Estimates from a network trained on simulations for materials that may not exist (not calculations)

ML-r2SCAN+U gives orthorhombic Cl$_2$NiF$_4$ in Pbam an electron mass (along c) of 1.10 m_e. ML-r2SCAN meta-GGA predicts that triclinic YLu$_2$Mg$_2$AgS$_7$ in P$\bar{1}$ has an electron mass (along c) of 0.89 m_e. ML-r2SCAN meta-GGA predicts that tetragonal Pr$_5$Al$_3$GaN$_9$ in P4$_3$22 has an electron mass (along c) of 0.96 m_e. ML-r2SCAN+rVV10 gives tetragonal Ca(PF$_6$)$_2$ in P$\bar{4}$m2 an electron mass (along c) of 0.71 m_e. ML-r2SCAN+rVV10 predicts that tetragonal K$_2$Rb$_2$PbCl$_{10}$ in I4/m has an electron mass (along c) of 1.29 m_e. ML-r2SCAN meta-GGA predicts that rhombohedral NbSb$_3$(AsO$_4$)$_6$ in R3 has an electron mass (along c) of 0.94 m_e. ML-r2SCAN meta-GGA predicts that monoclinic RbCrUO$_6$(BrO$_3$) in P2$_1$/c has an electron mass (along c) of 15.8 m_e. ML-r2SCAN+rVV10 predicts that triclinic Hg$_2$TeP$_2$AtIr in P$\bar{1}$ has an electron mass (along c) of 0.284 m_e. ML-r2SCAN meta-GGA gives rhombohedral Cs$_2$CaP$_2$S$_6$ in R$\bar{3}$m an electron mass (along c) of 2.01 m_e. ML-r2SCAN+rVV10 predicts that monoclinic LaCo$_3$O$_4$Br$_4$ in Cm has an electron mass (along c) of 9.3 m_e. ML-r2SCAN+rVV10 predicts that BaLaAgS2Se in Cmcm has an electron mass (along c) of 1.50 m_e. ML-r2SCAN+U gives rhombohedral Sr$_6$Ni$_5$O$_{15}$ in R32 an electron mass (along c) of 3.8 m_e. ML-r2SCAN meta-GGA gives triclinic SiGeTe$_3$ in P$\bar{1}$ an electron mass (along c) of 0.54 m_e. ML-r2SCAN+rVV10 predicts that trigonal Zn$_3$B$_4$H$_4$C$_2$O$_{15}$ in P3m1 has an electron mass (along c) of 0.67 m_e. ML-r2SCAN meta-GGA predicts that orthorhombic K$_2$AgBr$_2$F$_2$ in Cmce has an electron mass (along c) of 2.9 m_e. ML-r2SCAN meta-GGA predicts that monoclinic Mg$_4$Ti$_5$Be$_8$Pb$_2$O$_{24}$ in C2 has an electron mass (along c) of 5.4 m_e. ML-r2SCAN meta-GGA predicts that Fr3CaHg2F9 in P-3m1 has an electron mass (along c) of 0.56 m_e. ML-r2SCAN+rVV10 predicts that GaNbMoO7 in P-1 has an electron mass (along c) of 3.2 m_e. ML-r2SCAN+rVV10 gives tetragonal CsPdSbS$_4$ in P4$_2$/mnm an electron mass (along c) of 0.92 m_e. ML-r2SCAN meta-GGA predicts that rhombohedral ScTa$_3$(AsO$_4$)$_6$ in R3 has an electron mass (along c) of 4.7 m_e. ML-r2SCAN meta-GGA predicts that CsTaWO6 in Imma has an electron mass (along c) of 0.98 m_e. ML-r2SCAN+rVV10 predicts that orthorhombic Ba$_5$Si$_2$P$_6$ in Pbam has an electron mass (along c) of 0.211 m_e. ML-r2SCAN meta-GGA predicts that orthorhombic KBa$_2$PaSe$_5$ in Immm has an electron mass (along c) of 12.4 m_e. ML-r2SCAN+rVV10 predicts that tetragonal Zn$_2$SbBr in I$\bar{4}$2d has an electron mass (along c) of 0.146 m_e.